Estimates, from a fitted model

Input parameters for GdO3Te (Pnma, orthorhombic): ML-estimated average atomic volume = 14.97 Å³